Estimated by a model fitted to DFT

We ran ML-r2SCAN+rVV10 on the rock-salt NdTe (100)/cubic SrS (100) interface (remark: this method failed a lab check: work of separation) and found that its separation work is 0.88 J m-2.
We ran ML-r2SCAN+rVV10 on the orthorhombic RuB$_2$ (110)/tetragonal Sn (110) interface and found that its separation work is 1.97 J m-2.
We ran ML-r2SCAN+rVV10 on Pm-3m HoTl(100) on Cmcm ZrSi2(010) and found that its separation work is 3.68 J m-2.
When the tetragonal InBi (001)/orthorhombic Ca$_2$Ge (001) interface is calculated with ML-r2SCAN+rVV10 (remark: this method failed a lab check: work of separation), the separation work is 0.97 J m-2.
We ran ML-r2SCAN+rVV10 on the hexagonal LiPd (10$\bar{1}$1)/C49 ZrSi$_2$ (010) interface and found that its separation work is 3.5 J m-2.
We ran ML-r2SCAN+rVV10 on the cubic Ge (111)/tetragonal AgInS$_2$ (110) interface and found that its separation work is 1.14 J m-2.
When the tetragonal Hf$_3$Si$_2$ (110)/1T-PdTe$_2$ (0001) interface is calculated with ML-r2SCAN+rVV10, the separation work is 2.81 J m-2.
When the orthorhombic Pt$_3$Ge$_2$ (100)/trigonal SiTe$_2$ (0001) interface is calculated with ML-r2SCAN+rVV10, the separation work is 1.77 J m-2.
We ran ML-r2SCAN+rVV10 on the hexagonal Zr (10$\bar{1}$1)/tetragonal Dy$_2$O$_2$Te (102) interface (remark: this method failed a lab check: work of separation) and found that its separation work is 2.19 J m-2.
We ran ML-r2SCAN+rVV10 on La (111) on an YSi (010) substrate (remark: this method has passed no lab check, and failed one on pairs that react) and found that its ideal work of separation (W$_{sep}$) is 1.78 J m-2.
We ran ML-r2SCAN+rVV10 on the monoclinic Ta$_2$Se$_3$ (10$\bar{1}$)/CsCl-type SmRh (110) interface and found that its separation work is 1.6 J m-2.
We ran ML-r2SCAN+rVV10 on the cubic SrF$_2$ (111)/α-Cr$_2$O$_3$ (0001) interface and found that its separation work is 0.91 J m-2.
When rhombohedral Al2O3 (01-12) deposited on Rb2PtCl6 (100) is calculated with ML-r2SCAN+rVV10, the separation work is 0.32 J m-2.
When the rhombohedral RbSmS$_2$ (10$\bar{1}$4)/rhombohedral RbTbSe$_2$ (10$\bar{1}$4) interface is calculated with ML-r2SCAN+rVV10, the separation work is 0.97 J m-2.
We ran ML-r2SCAN+rVV10 on Pm-3m MgAu(110) on P3121 BeF2(10-11) (remark: this method failed a lab check: work of separation) and found that its separation work is 0.68 J m-2.
When the orthorhombic Zr$_3$AlN (001)/hexagonal YB$_2$ (10$\bar{1}$1) interface is calculated with ML-r2SCAN+rVV10, the separation work is 2.68 J m-2.
We ran ML-r2SCAN+rVV10 on Tl (0001) on a LaAlO$_3$ (10$\bar{1}$0) substrate (remark: this method failed a lab check: a work of adhesion's change between two substrates) and found that its ideal work of separation (W$_{sep}$) is 0.52 J m-2.
We ran ML-r2SCAN+rVV10 on Pm-3m HoRh(111) on P42/mnm TiO2(101) (remark: this method failed a lab check: work of separation) and found that its separation work is 2.07 J m-2.
When the antiperovskite Ti$_3$InN (111)/cubic NdB$_6$ (111) interface is calculated with ML-r2SCAN+rVV10, the separation work is 3.57 J m-2.
We ran ML-r2SCAN+rVV10 on the bcc Ra (110)/orthorhombic Ir$_2$Si (001) interface and found that its separation work is 2.59 J m-2.
When the L12 ScRh$_3$ (110)/tetragonal CoSn$_2$ (100) interface is calculated with ML-r2SCAN+rVV10, the separation work is 3.3 J m-2.
When the rutile RuO$_2$ (100)/cubic CoSi (100) interface is calculated with ML-r2SCAN+rVV10, the separation work is 2.49 J m-2.
When F-43m AlSb(100) on Pn-3m Cu2O(110) is calculated with ML-r2SCAN+rVV10, the separation work is 2.15 J m-2.
When the cubic LuMg (111)/TaN (10$\bar{1}$0) [P$\bar{6}$2m] interface is calculated with ML-r2SCAN+rVV10, the separation work is 3.77 J m-2.